Estimates for ideal, clean interfaces

When an Ac(110) [Fm3̄m]/Pt₃Ge(112) [I4/mcm] stack is calculated with ML-predicted r²SCAN+rVV10, the W_sep is 3.94 J/m2. We ran ML-predicted r²SCAN+rVV10 on an Ag(110) [Fm3̄m]/Ti₂AlN(0001) [P6₃/mmc] stack and found that its W_sep is 3.04 J/m2. We ran ML-predicted r²SCAN+rVV10 on P6/mmm ScB2(11-20) on Im-3m Mo(111) and found that its W_sep is 4.16 J/m2. When a Cs₂O(101̄4) [R3̄m]/ZnSe(100) [F4̄3m] stack is calculated with ML-predicted r²SCAN+rVV10, the W_sep is 1.02 J/m2. When a PdGa(111) [P2₁3]/BAs(111)B [F4̄3m] stack is calculated with ML-predicted r²SCAN+rVV10 (remark: this method failed a lab check: work of separation), the W_sep is 2.76 J/m2. We ran ML-predicted r²SCAN+rVV10 on a Cd(0001) coating on V-ended 211 MAX-type V₂AlC(0001) (remark: this method has passed no lab check, and failed one on pairs that react) and found that its W_sep is 2.63 J/m2. We ran ML-predicted r²SCAN+rVV10 on a Sn(100) coating on Ca-ended orthorhombic perovskite-type CaTiO₃(010) (remark: this method failed a lab check: a work of adhesion's change between two substrates) and found that its W_sep is 0.53 J/m2. When a KMgF₃(100) [Pm3̄m]/AlP(100) [F4̄3m] stack is calculated with ML-predicted r²SCAN+rVV10, the W_sep is 0.99 J/m2. When a Co(101̄0) [P6₃/mmc]/Na(100) [Im3̄m] stack is calculated with ML-predicted r²SCAN+rVV10, the W_sep is 1.51 J/m2. When Tl(0001) on GeO2(110) (rutile structure) is calculated with ML-predicted r²SCAN+rVV10 (remark: this method failed a lab check: a work of adhesion's change between two substrates), the W_sep is 0.74 J/m2. We ran ML-predicted r²SCAN+rVV10 on P42/ncm AuBr(001) on P42/mnm NiF2(100) and found that its W_sep is 0.18 J/m2. We ran ML-predicted r²SCAN+rVV10 on a Hf₅Ge₃(101̄0) [P6₃/mcm]/CoAsS(010) [Pca2₁] stack (remark: this method failed a lab check: work of separation) and found that its W_sep is 3.12 J/m2. We ran ML-predicted r²SCAN+rVV10 on a Ti(0001) [P6₃/mmc]/NbGa₃(001) [I4/mmm] stack and found that its W_sep is 4.04 J/m2. We ran ML-predicted r²SCAN+rVV10 on a ScRh₃(110) [Pm3̄m]/Bi(011̄2) [R3̄m] stack and found that its W_sep is 2.81 J/m2. We ran ML-predicted r²SCAN+rVV10 on Pm-3m YZn(100) on Im-3m Li(110) and found that its W_sep is 1.71 J/m2. When a PrMg₂(111) [Fd3̄m]/Sc₃InN(111) [Pm3̄m] stack is calculated with ML-predicted r²SCAN+rVV10, the W_sep is 2.28 J/m2. We ran ML-predicted r²SCAN+rVV10 on P-62m Pt2Ge(10-10) on Pnnm Pd2B(101) and found that its W_sep is 3.23 J/m2. When I-43d Bi4Ge3O12(110) on Fm-3m CeO2(110) is calculated with ML-predicted r²SCAN+rVV10, the W_sep is 1.29 J/m2. We ran ML-predicted r²SCAN+rVV10 on Pnma Nb2C(100) on I4/mcm Ta2Si(101) and found that its W_sep is 4.07 J/m2. When Imm2 Cu2SnTe3(010) on Pm-3m BaZrO3(100) is calculated with ML-predicted r²SCAN+rVV10 (remark: this method failed a lab check: work of separation), the W_sep is 0.47 J/m2. We ran ML-predicted r²SCAN+rVV10 on a TiIr₃(110) [Pm3̄m]/GaAs(110) [F4̄3m] stack (remark: this method failed a lab check: work of separation) and found that its W_sep is 3.33 J/m2. When a NiMnSb(100) [F4̄3m]/PdCoO₂(011̄2) [R3̄m] stack is calculated with ML-predicted r²SCAN+rVV10, the W_sep is 2.64 J/m2. We ran ML-predicted r²SCAN+rVV10 on Fm-3m TbTe(100) on Pm-3m TbHg(111) and found that its W_sep is 1.33 J/m2. We ran ML-predicted r²SCAN+rVV10 on Fm-3m Rb2Se(110) on P42/mnm ZnF2(100) and found that its W_sep is 0.82 J/m2. We ran ML-predicted r²SCAN+rVV10 on Fm-3m NbN(100) on Im-3m Fe(110) and found that its W_sep is 2.89 J/m2. We ran ML-predicted r²SCAN+rVV10 on a Ta₆S(001) [C2/c]/Sr₂NI(0001) [R3̄m] stack (remark: this method failed a lab check: work of separation) and found that its W_sep is 0.6 J/m2. We ran ML-predicted r²SCAN+rVV10 on a Hf(0001) [P6₃/mmc]/InI(010) [Cmcm] stack (remark: this method failed a lab check: work of separation) and found that its W_sep is 1.64 J/m2. We ran ML-predicted r²SCAN+rVV10 on Immm Rb2PtS2(011) on P63mc ZnO(10-10) and found that its W_sep is 0.68 J/m2. When P4/mmm FePd(001) on Pnma CaZrO3(010) is calculated with ML-predicted r²SCAN+rVV10 (remark: this method failed a lab check: work of separation), the W_sep is 2.25 J/m2. We ran ML-predicted r²SCAN+rVV10 on a Cs(110) [Im3̄m]/BaCeO₃(001) [Pnma] stack (remark: this method failed a lab check: work of separation) and found that its W_sep is 0.51 J/m2. We ran ML-predicted r²SCAN+rVV10 on P4/mmm CoPt(001) on Pnnm CrB4(001) and found that its W_sep is 4.64 J/m2. We ran ML-predicted r²SCAN+rVV10 on Fd-3m NdMg2(111) on R3m MoS2(0001) (remark: this method failed a lab check: work of separation) and found that its W_sep is 1.29 J/m2.